Estimated by a model fitted to DFT

estimated r²SCAN+rVV10 predicts that I4/mmm Ba2ZnN2(101) on P42/m PdS(001) has a W_sep of 1.64 J/m2.
estimated r²SCAN+rVV10 predicts that monoclinic Te2O5 (001) on a trirutile MgSb2O6 (101) substrate has a W_sep of 1.35 J/m2.
estimated r²SCAN+rVV10 gives cubic Fe (110) on a trirutile Bi2MgO6 (101) substrate (remark: this method failed a lab check: work of separation) a W_sep of 4.59 J/m2.
estimated r²SCAN+rVV10 predicts that P63/mmc Ti3SiC2(0001) on Fm-3m HfO2(111) (remark: this method failed a lab check: work of separation) has a W_sep of 2.43 J/m2.
estimated r²SCAN+rVV10 gives monoclinic TaSb2 (10-1) on a tetragonal Nb3Si2 (110) substrate a W_sep of 3.16 J/m2.
estimated r²SCAN+rVV10 predicts that orthorhombic Ru2Si (010) on a cubic Cs2TeCl6 (110) substrate (remark: this method failed a lab check: work of separation) has a W_sep of 0.76 J/m2.
estimated r²SCAN+rVV10 gives orthorhombic Hf3AlN (001) on a cubic GaAs (110) substrate (remark: this method failed a lab check: work of separation) a W_sep of 2.08 J/m2.
estimated r²SCAN+rVV10 predicts that Im-3m Ta(100) on P-3m1 SnSe2(0001) (remark: this method failed a lab check: work of separation) has a W_sep of 3.87 J/m2.
estimated r²SCAN+rVV10 gives Ba (110) in contact with β-silicon nitride-structured Si3N4 (10−10) (remark: this method failed its lab check) a W_sep of 1.43 J/m2.
estimated r²SCAN+rVV10 predicts that orthorhombic ZrGeTe4 (010) on a hexagonal K3Bi (0001) substrate has a W_sep of 0.53 J/m2.
estimated r²SCAN+rVV10 predicts that Pm-3m CoGa(110) on P-3m1 CaMg2N2(10-11) (remark: this method failed a lab check: work of separation) has a W_sep of 1.02 J/m2.
estimated r²SCAN+rVV10 predicts that tetragonal Nb5Se4 (100) on a cubic GaAs (110) substrate (remark: this method failed a lab check: work of separation) has a W_sep of 0.41 J/m2.
estimated r²SCAN+rVV10 gives cubic SrPd2 (111) on a tetragonal MnF2 (100) substrate (remark: this method failed a lab check: work of separation) a W_sep of 1.19 J/m2.
estimated r²SCAN+rVV10 predicts that tetragonal Ta2B (101) on a trigonal CaZn2P2 (10-11) substrate (remark: this method failed a lab check: work of separation) has a W_sep of 2.68 J/m2.
estimated r²SCAN+rVV10 predicts that hexagonal Ru2B3 (10-10) on a fcc Cu (111) substrate has a W_sep of 3.65 J/m2.
estimated r²SCAN+rVV10 predicts that hexagonal InGaO3 (0001) on an orthorhombic Ca3AsN (110) substrate has a W_sep of 1.83 J/m2.
estimated r²SCAN+rVV10 predicts that tetragonal FeNi (100) on a trigonal BeF2 (10-10) substrate (remark: this method failed a lab check: work of separation) has a W_sep of 0.78 J/m2.
estimated r²SCAN+rVV10 predicts that orthorhombic PtF4 (110) on a trigonal SnSe2 (0001) substrate has a W_sep of 0.26 J/m2.
estimated r²SCAN+rVV10 predicts that cubic TiCoSb (110) on a cubic Lu2Ti2O7 (110) substrate has a W_sep of 1.24 J/m2.
estimated r²SCAN+rVV10 gives bcc Mo (100) on an anti-ThCr2Si2-type Gd2BiO2 (103) substrate a W_sep of 2.74 J/m2.
estimated r²SCAN+rVV10 gives rhombohedral Ca2AsI (10-14) on a cubic CuCl (110) substrate a W_sep of 0.57 J/m2.
estimated r²SCAN+rVV10 gives cubic SrTl (100) on a tetragonal CuInSe2 (101) substrate (remark: this method failed a lab check: work of separation) a W_sep of 1.73 J/m2.
estimated r²SCAN+rVV10 predicts that fcc Pt (110) on a cubic Rb2O (110) substrate (remark: this method failed a lab check: work of separation) has a W_sep of 1.65 J/m2.
estimated r²SCAN+rVV10 predicts that tetragonal MoSi2 (110) on a cubic LaRh2 (111) substrate has a W_sep of 3.12 J/m2.
estimated r²SCAN+rVV10 predicts that tetragonal CsN3 (110) on a trigonal Te (10-10) substrate has a W_sep of 0.17 J/m2.
estimated r²SCAN+rVV10 predicts that c-BN (100) on an orthorhombic Cs2S3 (010) substrate has a W_sep of 0.86 J/m2.
estimated r²SCAN+rVV10 gives cubic Fe (111) on a hexagonal NbSe2 (0001) substrate a W_sep of 1.69 J/m2.
estimated r²SCAN+rVV10 gives L12 VRh3 (110) on a hexagonal NiSb (10-10) substrate a W_sep of 4 J/m2.
estimated r²SCAN+rVV10 gives tetragonal TiGa3 (112) on a B2 ErMg (100) substrate a W_sep of 2.75 J/m2.
estimated r²SCAN+rVV10 gives hexagonal MoN (10-10) on a cubic AgCl (110) substrate (remark: this method failed a lab check: work of separation) a W_sep of 1.74 J/m2.
estimated r²SCAN+rVV10 predicts that TaN (11-20) [P-62m] on a cubic LuNiSb (100) substrate (remark: this method failed a lab check: work of separation) has a W_sep of 2.52 J/m2.
estimated r²SCAN+rVV10 predicts that cubic ZrRh3 (111) on a B2 HoMg (110) substrate has a W_sep of 3.47 J/m2.